Estimated by a model fitted to DFT

estimated r²SCAN+rVV10 run on ThO₂(110)–Pb(001) interface (remark: this method failed a lab check: a work of adhesion's change between two substrates) finished: work of separation = 0.56 J/m²
estimated r²SCAN+rVV10 run on Os(10-10)/Zn(0001) interface finished: work of separation = 3.84 J/m²
estimated r²SCAN+rVV10 run on Ag(100)/HfSiS(001) interface finished: work of separation = 0.84 J/m²
estimated r²SCAN+rVV10 run on ZnGa₂O₄(001)–Rh(111) interface (remark: this method failed a lab check: a work of adhesion's change between two substrates) finished: work of separation = 1.43 J/m²
estimated r²SCAN+rVV10 run on YAg(100)/Ta₂GaC(0001) interface finished: work of separation = 3.46 J/m²
estimated r²SCAN+rVV10 run on AgCuS(100)/rhombohedral InSe(0001) interface finished: work of separation = 0.24 J/m²
estimated r²SCAN+rVV10 run on Ba₃P₄(110)/PtGeSe(100) interface finished: work of separation = 1.11 J/m²
estimated r²SCAN+rVV10 run on SbI₃(0001)/Mg₂Si(111) interface finished: work of separation = 0.56 J/m²
estimated r²SCAN+rVV10 run on Ru(10-11)/ilmenite-type CaSnO₃(10-14) interface (remark: this method failed a lab check: work of separation) finished: work of separation = 1.86 J/m²
estimated r²SCAN+rVV10 run on Ni₂B(110)/Mo₃Si(111) interface finished: work of separation = 5.65 J/m²
estimated r²SCAN+rVV10 run on B₂O₃(01−11)–Fe(110) interface (remark: this method failed a lab check: a work of adhesion's change between two substrates) finished: work of separation = 0.79 J/m²
estimated r²SCAN+rVV10 run on Pm-3m TiRu(100) on Pnma Ca2Sn(100) (remark: this method failed a lab check: work of separation) finished: work of separation = 2.35 J/m²
estimated r²SCAN+rVV10 run on SrMg(111)/LaOF(100) interface (remark: this method failed a lab check: work of separation) finished: work of separation = 0.98 J/m²
estimated r²SCAN+rVV10 run on P63/mmc Dy(0001) on P21/c MoO2(010) finished: work of separation = 3.78 J/m²
estimated r²SCAN+rVV10 run on hexagonal CdS(0001)B/KPrS₂(0001) interface finished: work of separation = 0.64 J/m²
estimated r²SCAN+rVV10 run on Sc₂C(10-10)/CaCl₂(100) interface (remark: this method failed a lab check: work of separation) finished: work of separation = 0.65 J/m²
estimated r²SCAN+rVV10 run on HfMo₂(111)/YMg(111) interface finished: work of separation = 4.05 J/m²
estimated r²SCAN+rVV10 run on BaO(110)–Mo(110) interface (remark: this method failed a lab check: a work of adhesion's change between two substrates) finished: work of separation = 1.53 J/m²
estimated r²SCAN+rVV10 run on TaN(10-10) [P-6m2]/SiO₂(100) [P4₁2₁2] interface (remark: this method failed a lab check: work of separation) finished: work of separation = 1.93 J/m²
estimated r²SCAN+rVV10 run on HoRh(111)/Ta₄N₅(100) interface finished: work of separation = 3.23 J/m²
estimated r²SCAN+rVV10 run on Ni₃N(10-11)/Ho(10-10) interface finished: work of separation = 4.19 J/m²
estimated r²SCAN+rVV10 run on Pd(100)/FeSn(10-10) interface finished: work of separation = 3.54 J/m²
estimated r²SCAN+rVV10 run on Pd₇Se₄(010)/AuSn(10-10) interface finished: work of separation = 1.88 J/m²
estimated r²SCAN+rVV10 run on Cu₃Al(100)/FeNi₃(111) interface finished: work of separation = 4.34 J/m²